Surrogate-model predictions

Task: estimate the surrogate r2SCAN+rVV10 result for α-Ti2Se (010)/orthorhombic molybdenum diphosphide (010).
Answer: work of separation 2.39 J/m²

Task: estimate the surrogate r2SCAN+rVV10 result for tetragonal silver hexafluorotantalate (001)/cubic barium telluride (100).
Answer: work of separation 0.85 J/m²

Task: estimate the surrogate r2SCAN+rVV10 result for half-Heusler lithium zinc nitride (100)/cubic calcium oxide (100).
Answer: work of separation 1.65 J/m²

Q: What does surrogate r2SCAN+rVV10 give for P6/mmm YSi2(11-20) on Pbcn MgTe2O5(010) (remark: this method failed a lab check: work of separation)?
A: The work of separation is 0.89 J/m².

Q: What does surrogate r2SCAN+rVV10 give for I4/mmm NbPd3(001) on Pnma PdGe(101)?
A: The work of separation is 3.36 J/m².

Task: estimate the surrogate r2SCAN+rVV10 result for P6/mmm NbB2(10-11) on Cmc21 Si2N2O(010) (remark: this method failed a lab check: work of separation).
Answer: work of separation 1.83 J/m²

Q: What does surrogate r2SCAN+rVV10 give for hexagonal YGa2 (10-11)/cubic erbium antimonide (100)?
A: The work of separation is 1.31 J/m².

Task: estimate the surrogate r2SCAN+rVV10 result for tetragonal magnesium fluoride (100)/orthorhombic barium iodide (001).
Answer: work of separation 0.39 J/m²

Task: estimate the surrogate r2SCAN+rVV10 result for hexagonal tantalum disilicide (0001)/AlB2-type ytterbium disilicide (11-20).
Answer: work of separation 2.37 J/m²

Q: What does surrogate r2SCAN+rVV10 give for cubic niobium-tin (110)/cubic dysprosium dihydride (110)?
A: The work of separation is 2.39 J/m².

Task: estimate the surrogate r2SCAN+rVV10 result for hcp osmium (10-11)/orthorhombic Ru5Si3 (010).
Answer: work of separation 5.25 J/m²

Task: estimate the surrogate r2SCAN+rVV10 result for cubic cesium lead fluoride (100)/rhombohedral gallium oxide (10-11).
Answer: work of separation 1.21 J/m²

Q: What does surrogate r2SCAN+rVV10 give for Fm-3m Cu(100) on P4/nmm LaOBr(001) (remark: this method failed a lab check: work of separation)?
A: The work of separation is 0.44 J/m².

Q: What does surrogate r2SCAN+rVV10 give for hexagonal hafnium diboride (0001)/C15 YRh2 (100)?
A: The work of separation is 4.72 J/m².

Q: What does surrogate r2SCAN+rVV10 give for I41md NbAs(101) on P41212 Ti5Si4(100)?
A: The work of separation is 3.43 J/m².

Task: estimate the surrogate r2SCAN+rVV10 result for I4/mmm La2BiO2(101) on P-62m Pt2Ge(10-10).
Answer: work of separation 1.85 J/m²

Task: estimate the surrogate r2SCAN+rVV10 result for Pnma YAlO3(100) on Pnnm In4Se3(010).
Answer: work of separation 0.49 J/m²

Task: estimate the surrogate r2SCAN+rVV10 result for fcc aluminum (111)/tetragonal silver aluminum sulfide (103) (remark: this method failed a lab check: work of separation).
Answer: work of separation 1.03 J/m²

Q: What does surrogate r2SCAN+rVV10 give for wurtzite-derived Zn2PN3 (100)/hafnium oxide (010) [Pbca]?
A: The work of separation is 2.85 J/m².

Task: estimate the surrogate r2SCAN+rVV10 result for I4/mmm TiAl3(001) on Pnma NaMgF3(010) (remark: this method failed a lab check: work of separation).
Answer: work of separation 1.01 J/m²

Task: estimate the surrogate r2SCAN+rVV10 result for cubic V3Sb (100)/cubic scandium nitride (100) (remark: this method failed a lab check: work of separation).
Answer: work of separation 2.14 J/m²

Task: estimate the surrogate r2SCAN+rVV10 result for C15 YPt2 (111)/rhombohedral PdCoO2 (0001).
Answer: work of separation 5.09 J/m²

Task: estimate the surrogate r2SCAN+rVV10 result for B2 HoRh (110)/hexagonal Pt2B (0001).
Answer: work of separation 3.55 J/m²

Task: estimate the surrogate r2SCAN+rVV10 result for hexagonal manganese antimonide (10-10)/tetragonal CuMnAs (001).
Answer: work of separation 2.11 J/m²